Estimates for ideal, clean interfaces

| crystal | method | remark | interfacial work of separation [J/m^2] |
|---|---|---|---|
| Cr(110) on Ga2O3(100) (β-gallia structure) | ML-estimated r2SCAN+rVV10 | this method failed a lab check: a work of adhesion's change between two substrates | 1.43 |
| P-3m1 Sc2C(0001) on Cmcm SnSe(010) | ML-estimated r2SCAN+rVV10 | this method failed a lab check: work of separation | 1.92 |
| BaTiO3(100) (P4mm) with a RuTe2(100) (Pa-3) overlayer | ML-estimated r2SCAN+rVV10 | - | 0.52 |
| Ni3C(01-12) (R-3c) with an AlTi4N3(0001) (P63/mmc) overlayer | ML-estimated r2SCAN+rVV10 | - | 5.22 |
| Cu2ZnGeSe4(001) (I-42m) with a Rh(100) (Fm-3m) overlayer | ML-estimated r2SCAN+rVV10 | this method failed a lab check: work of separation | 1.99 |
| R3m ZrCl2(0001) on P63/mmc K3Sb(10-10) | ML-estimated r2SCAN+rVV10 | - | 0.16 |
| Li3As(10-10) (P63/mmc) with a ZrAl3(101) (I4/mmm) overlayer | ML-estimated r2SCAN+rVV10 | this method failed a lab check: work of separation | 1.19 |
| Gd3NbO7(100) (Cmcm) with a Ba4Sb2O(001) (I4/mmm) overlayer | ML-estimated r2SCAN+rVV10 | - | 1.3 |
| Na3As(0001) (P63/mmc) with a Hf(10-11) (P63/mmc) overlayer | ML-estimated r2SCAN+rVV10 | this method failed a lab check: work of separation | 1.18 |
| I4/mmm WSi2(001) on P63mc ZnS(10-10) | ML-estimated r2SCAN+rVV10 | this method failed a lab check: work of separation | 1.15 |
| Fm-3m YH2(111) on Fm-3m Pd(111) | ML-estimated r2SCAN+rVV10 | - | 3.39 |
| Pr2O2Te(103) (I4/mmm) with a W(111) (Im-3m) overlayer | ML-estimated r2SCAN+rVV10 | this method failed a lab check: work of separation | 1.97 |
| BaH2(100) (Pnma) with a Si2N2O(100) (Cmc21) overlayer | ML-estimated r2SCAN+rVV10 | - | 2.7 |
| Cu(111) (Fm-3m) with a LaCd(100) (Pm-3m) overlayer | ML-estimated r2SCAN+rVV10 | - | 2.56 |
| MgCu2(100) (Fd-3m) with a Nb3Te4(10-10) (P63/m) overlayer | ML-estimated r2SCAN+rVV10 | - | 1.33 |
| F-43m GaAs(110) on Fm-3m Rb2PbCl6(110) | ML-estimated r2SCAN+rVV10 | - | 0.81 |
| Fddd TiGe2(010) on P-3m1 SrMg2As2(10-11) | ML-estimated r2SCAN+rVV10 | this method failed a lab check: work of separation | 0.84 |
| Sr2Sn(100) (Pnma) with a HfSi(001) (Pnma) overlayer | ML-estimated r2SCAN+rVV10 | this method failed a lab check: work of separation | 1.19 |
| CuInTe2(110) (I-42d) with a VB(010) (Cmcm) overlayer | ML-estimated r2SCAN+rVV10 | this method failed a lab check: work of separation | 2.44 |
| Ba2CaWO6(001) (I4/m) with a GaAs(100) (F-43m) overlayer | ML-estimated r2SCAN+rVV10 | - | 1.46 |
| MoN(11-20) (P63mc) with a Cu2SnTe3(121) (Imm2) overlayer | ML-estimated r2SCAN+rVV10 | - | 1.93 |
| SrPd5(10-10) (P6/mmm) with an IrGe(011) (Pnma) overlayer | ML-estimated r2SCAN+rVV10 | - | 2.95 |
| Ba3GeO(010) (Pnma) with an ErMg(110) (Pm-3m) overlayer | ML-estimated r2SCAN+rVV10 | this method failed a lab check: work of separation | 1.17 |
| HfW2(110) (Fd-3m) with an YB12(110) (Fm-3m) overlayer | ML-estimated r2SCAN+rVV10 | - | 6.35 |
| InI(010) (Cmcm) with a MoO2(001) (P42/mnm) overlayer | ML-estimated r2SCAN+rVV10 | this method failed a lab check: work of separation | 0.95 |
| NbC(100) (Fm-3m) with a DyH2(111) (Fm-3m) overlayer | ML-estimated r2SCAN+rVV10 | - | 2.03 |
| Pa-3 PdAs2(110) on R-3m BaGeF6(01-12) | ML-estimated r2SCAN+rVV10 | this method failed a lab check: work of separation | 0.42 |
| VB2(10-11) (P6/mmm) with a HfIr3(100) (Pm-3m) overlayer | ML-estimated r2SCAN+rVV10 | - | 4.9 |
| Im-3m Mo(110) on Ccce AuSn4(010) | ML-estimated r2SCAN+rVV10 | - | 2.9 |
| Pm-3m YPt3(110) on Fm-3m LiH(100) | ML-estimated r2SCAN+rVV10 | this method failed a lab check: work of separation | 2.49 |
| Pnma GdAlO3(100) on P4/nmm SrHCl(001) | ML-estimated r2SCAN+rVV10 | - | 0.36 |
| Pnma SrZnO2(001) on R-3m Al4C3(0001) | ML-estimated r2SCAN+rVV10 | - | 1.83 |